Machine-learning estimates, not calculations

1. wurtzite ZnO, Mn at a Zn site beside Ag substituting for Zn: surrogate HSE06 binding energy at E_F = the conduction band's bottom 0.14 eV
2. HfO2 [P21/c], palladium migration by the interstitial mechanism, monoclinic, charge 0: ML-HSE06 diffusion barrier 2.32 eV
3. HfZrO4 [Pc], Cd_Hf substitutional defect next to substitutional Si on the Zr site, an ordered alloy: ML-HSE06 (remark: shallow levels aren't counted) energy of the -2/-4 transition above the valence band top 5.37 eV
4. cubic BN, Re-on-B substitution directly beside Re substituting for B: surrogate HSE06 (remark: shallow levels aren't counted) ε(+2/+1) measured down from the conduction band edge 3.03 eV
5. diamond-cubic Ge [Fd-3m], Te at a Ge site next to a Ge vacancy: ML-HSE06 defect-pair binding energy for Te_Ge(+2) + v_Ge(-1) → Te_Ge–v_Ge(+1) 1.75 eV
6. ZnS, -1 state of Br_S bound to a nearest-neighbour S vacancy, zinc-blende: ML-predicted HSE06 migration barrier 2.87 eV
7. α-Al2O3, O vacancy paired with a C atom at an interstitial site: ML-estimated HSE06 binding energy associated with v_O(+1) + C_i(+1) → v_O–C_i(+2) 2.1 eV
8. bixbyite In2O3 [Ia-3], nearest-neighbor pair of an O interstitial and Be on the In site: ML-predicted HSE06 (remark: shallow levels aren't counted) +2/+1 charge-state transition energy above the VBM 0.49 eV
9. TiC [Fm-3m], Be_Ti-V_Ti pair, rock-salt: surrogate r2SCAN long-range migration barrier 4.69 eV
10. zinc-blende GaSb, Sn atom occupying a Ga site paired with a Cr atom at an interstitial site: surrogate HSE06 association energy for Sn_Ga(+1) + Cr_i(0) → Sn_Ga–Cr_i(+1) 0.11 eV
11. bromellite (BeO), F on O's site next to Hf on Be's site: ML-predicted HSE06 binding energy (positive if they attract) (F_O(-1) + Hf_Be(-1) → F_O–Hf_Be(-2)) 3.86 eV
12. 4H-SiC [P63mc], nearest-neighbor pair of a Na_i interstitial and a vacant silicon site: estimated HSE06 (remark: shallow levels aren't counted) +1/0 level relative to the VBM 0.35 eV
13. β-Ga2O3, Ni at an interstitial site with a single Li interstitial as its nearest neighbour: ML-predicted HSE06 binding energy associated with Li_i(+1) + Ni_i(0) → Li_i–Ni_i(+1) 0.19 eV
14. bulk 2H-MoS2, +1 state of Re on interstitial sites: ML-predicted HSE06 diffusion barrier 1.32 eV
15. Si-I, one O atom in an interstitial position with one Br atom in place of a host Si atom as its nearest neighbour: ML-predicted HSE06 binding energy when E_F lies at the valence band's top 0.3 eV
16. anatase TiO2, W on the Ti site beside a Ba atom occupying a Ti site: surrogate HSE06 complex binding energy, Ba_Ti(+1) + W_Ti(+2) → Ba_Ti–W_Ti(+3) -0.09 eV
17. rutile GeO2, nearest-neighbour pair of a single Fe atom replacing Ge and Sc at a site normally held by Ge: surrogate HSE06 neutral complex dissociation energy 1.01 eV
18. YOF, Pd interstitial in charge state 0, rhombohedral: ML-estimated HSE06 migration barrier 1.16 eV
19. alpha-quartz SiO2 [P3221], first-neighbour pair formed by a single N atom replacing O and Cu substituting for Si: surrogate HSE06 binding energy evaluated at mid-gap 1.73 eV
20. hafnon, HfSiO4, Sc at a site normally held by Hf immediately neighbouring an interstitial H atom: ML-HSE06 fixed-charge binding energy for Sc_Hf(0) + H_i(+1) → Sc_Hf–H_i(+1) 0.31 eV
21. bulk 2H-WS2, substitutional Br on the S sublattice next to substitutional Sc on the W sublattice: surrogate HSE06 equilibrium binding energy at the valence band's top 0.82 eV
22. monoclinic ZrO2 [P21/c], H atom at an interstitial site beside substitutional S on the O sublattice: estimated HSE06 Fermi-level-dependent binding energy at the conduction band's bottom 0.24 eV
23. rhombohedral LaAlO3 [R-3c], scandium on the lanthanum site paired with silicon substituting for aluminum: ML-estimated HSE06 binding energy in the neutral charge state 0.07 eV
24. tetragonal SrTiO3, As on the Ti site next to Re replacing a Sr atom: ML-HSE06 association energy for As_Ti(+1) + Re_Sr(+4) → As_Ti–Re_Sr(+5) 0.08 eV